Estimated by a model fitted to DFT

With ML-estimated HSE, we obtain for a Mn–Si defect pair (Mn_Hf–Si_Hf) in monoclinic hafnium oxide a binding energy Eb (positive if bound) for neutral pair from neutral constituents of 0.43 eV.
With estimated HSE, we obtain for a Cr–O defect pair (Cr_i–O_i) in diamond cubic silicon (space group Fd-3m) a binding energy Eb (positive if bound) for Cr_i^× + O_i^× -> (Cr_i-O_i)^× of 0.55 eV.